{"formula": "amorphous Se17S83", "xc": "an ML model of a learned potential", "specific mass [g/cm^3]": 2.36}